Neural-network predictions for possibly hypothetical materials (not calculations)

Ca₄RhPd₂ in R3̄m, no. 166
functional: ML-r²SCAN
absorption cross section per unit volume of a small sphere in water from 700 to 1350 nm: 5.30 μm²/μm³

Nb₆P₂N in P3̄m1, no. 164
functional: ML-r²SCAN
absorption cross section per unit volume of a small sphere in water from 700 to 1350 nm: 3.93 μm²/μm³

La₈CoSn₂ in C2/m, no. 12
functional: ML-r²SCAN
absorption cross section per unit volume of a small sphere in water from 700 to 1350 nm: 4.96 μm²/μm³

FeNi₂Pt₂ in Cmmm, no. 65
functional: ML-r²SCAN
absorption cross section per unit volume of a small sphere in water from 700 to 1350 nm: 3.64 μm²/μm³

PdAu₂Os₂Ga₂ in C2/m, no. 12
functional: ML-r²SCAN
absorption cross section per unit volume of a small sphere in water from 700 to 1350 nm: 4.07 μm²/μm³

Y₄FeMg₂ in Cmmm, no. 65
functional: ML-r²SCAN
absorption cross section per unit volume of a small sphere in water from 700 to 1350 nm: 6.62 μm²/μm³

Na₂Cu₂Al in P4/mbm, no. 127
functional: ML-r²SCAN
absorption cross section per unit volume of a small sphere in water from 700 to 1350 nm: 3.39 μm²/μm³

Co₂MnSb in Fm3̄m, no. 225
functional: ML-r²SCAN
absorption cross section per unit volume of a small sphere in water from 700 to 1350 nm: 8.8 μm²/μm³

C₆HN₂OTe₄ in Fdd2, no. 43
functional: ML-r2SCAN+rVV10
absorption cross section per unit volume of a small sphere in water from 700 to 1350 nm: 5.25 μm²/μm³

Sr14Ca7B3Sb28Pd28 in P4/mmm
functional: ML-r2SCAN+rVV10
absorption cross section per unit volume of a small sphere in water from 700 to 1350 nm: 8.42 μm²/μm³

Mn₁₀Al₃Ga₅Pt in F4̄3m, no. 216
functional: ML-r²SCAN
absorption cross section per unit volume of a small sphere in water from 700 to 1350 nm: 5.11 μm²/μm³

Ca₃Ag₂Ga₇ in R3̄m, no. 166
functional: ML-r²SCAN
absorption cross section per unit volume of a small sphere in water from 700 to 1350 nm: 3.91 μm²/μm³

Nb2MoAl in P42/mmc
functional: ML-r²SCAN
absorption cross section per unit volume of a small sphere in water from 700 to 1350 nm: 3.87 μm²/μm³

Ti₃Nb₃Sn₅Sb₈ in P4/nbm, no. 125
functional: ML-r²SCAN
absorption cross section per unit volume of a small sphere in water from 700 to 1350 nm: 3.27 μm²/μm³

MgCa₂LaTe₄ in P2/m, no. 10
functional: ML-r²SCAN
absorption cross section per unit volume of a small sphere in water from 700 to 1350 nm: 7.51 μm²/μm³

Sc₃Zn₃As in Fd3̄m, no. 227
functional: ML-r²SCAN
absorption cross section per unit volume of a small sphere in water from 700 to 1350 nm: 5.41 μm²/μm³